These calculated values have been blurred a little, so none is exact

Q: What does approximate HSE06 give for a nearest-neighbor pair of substitutional tin on the hafnium sublattice and a Sc_Hf substitution in monoclinic HfO2 (space group P21/c)?
A: The fixed-charge binding energy for Sc_Hf(0) + Sn_Hf(0) → Sc_Hf–Sn_Hf(0) is 0.02 eV.